Machine-learning estimates, not calculations

| Compound | Symmetry | Case | Theory | Result |
|---|---|---|---|---|
| monoclinic HfO2 | - | B_Hf-Li_i pair | surrogate HSE06 | binding energy (positive if they attract) (Fermi level at the conduction band's bottom) 1.74 eV |
| Ge-I | - | Bi on Ge's site next to interstitial N | ML-predicted HSE06 | binding energy with the Fermi level at the valence band's top 0.08 eV |
| rhombohedral LaAlO3 | - | Zn replacing an Al atom beside a Sb_Al substitution | surrogate HSE06 | energy lowering upon pairing, Sb_Al(0) + Zn_Al(-1) → Sb_Al–Zn_Al(-1) 0.14 eV |
| hexagonal GaN | - | As on N's site next to interstitial Fe | ML-predicted HSE06 | reaction energy gain for As_N(0) + Fe_i(0) → As_N–Fe_i(0) 0.25 eV |
| zinc-blende ZnSe | F-43m | 1NN complex of the Ni interstitial with Si at a site normally held by Zn | ML-estimated HSE06 | binding energy (positive if they attract) (Si_Zn(+2) + Ni_i(0) → Si_Zn–Ni_i(+2)) 0.18 eV |
| bixbyite In2O3 | Ia-3 | magnesium substituting for indium paired with a Cu_i interstitial | surrogate HSE06 | binding energy associated with Mg_In(0) + Cu_i(+2) → Mg_In–Cu_i(+2) 1.3 eV |
| antiferrodistortive SrTiO3 | - | first-neighbour pair formed by Zn substituting for Sr and one Se atom in place of a host O atom | surrogate HSE06 | fixed-charge binding energy (q = +4) 1.15 eV |
| diamond cubic Si | - | H_i-Li_i complex | estimated HSE06 | neutral binding energy 1.59 eV |
| θ-Al2O3 | - | Mn interstitial next to interstitial Ni | ML-predicted HSE06 | energy gain upon Mn_i(+1) + Ni_i(+1) → Mn_i–Ni_i(+2) -0.12 eV |
| monoclinic ZrO2 | P21/c | N on O's site next to Sn on Zr's site | ML-predicted HSE06 | binding energy (positive if they attract) (N_O(-1) + Sn_Zr(-2) → N_O–Sn_Zr(-3)) -0.53 eV |
| zinc-blende SiC | - | F on C's site next to Ti on Si's site | ML-estimated HSE06 | energy gain upon F_C(+1) + Ti_Si(0) → F_C–Ti_Si(+1) 0.87 eV |
| zincite (ZnO) | - | interstitial Fe next to interstitial Li | ML-predicted HSE06 | complex binding energy for total charge +2 -0.38 eV |
| HfZrO4 | Pc | vacancy of Hf next to a vacancy of Hf, an ordered alloy | estimated HSE06 | binding energy of the -4 complex 1.05 eV |
| beta-Ga2O3 | C2/m | N_i defect with substitutional Zn on the Ga site as its nearest neighbour | surrogate HSE06 | binding energy (attraction positive) for Zn_Ga(-1) + N_i(-1) → Zn_Ga–N_i(-2) -0.31 eV |
| litharge-type SnO | - | N on O's site next to Te on O's site | surrogate HSE06 | binding energy (positive if they attract) (Fermi level at the valence band's top) 0.71 eV |
| wurtzite AlN | - | As_Al substitutional defect as a nearest neighbour of Hf occupying one Al site | ML-predicted HSE06 | binding energy associated with As_Al(-2) + Hf_Al(0) → As_Al–Hf_Al(-2) 1.58 eV |
| rutile TiO2 | - | Ta_Ti-H_i pair | surrogate HSE06 | pair binding energy (Ta_Ti(+1) + H_i(+1) → Ta_Ti–H_i(+2)) -0.06 eV |
| zinc-blende GaAs | F-43m | In on Ga's site next to Sr on Ga's site | ML-estimated HSE06 | charge-neutral pair binding energy 0.02 eV |
| zinc-blende ZnS | F-43m | Be on Zn's site next to Ti on Zn's site | estimated HSE06 | binding energy (positive if they attract) (Fermi level at mid-gap) 0.13 eV |
| α-quartz SiO2 | P3221 | nearest-neighbor pair of Na in place of one Si atom and C at a Si site | ML-HSE06 | energy released by the reaction C_Si(0) + Na_Si(+1) → C_Si–Na_Si(+1) 1.79 eV |
| InGaZnO4 | P2/m | substitutional Ta on the Ga site and Y occupying one In site on neighbouring sites, an ordered alloy | surrogate HSE06 | charge-neutral pair binding energy 0.14 eV |
| β-Si3N4 | P63/m | nearest-neighbor pair of a vacancy on the N site and a N vacancy | ML-estimated HSE06 | binding energy (positive if they attract) (v_N(+1) + v_N(+1) → v_N–v_N(+2)) -0.17 eV |
| fluorite CaF2 | - | interstitial N beside substitutional B on the Ca sublattice | ML-HSE06 | binding energy of the neutral pair 5.44 eV |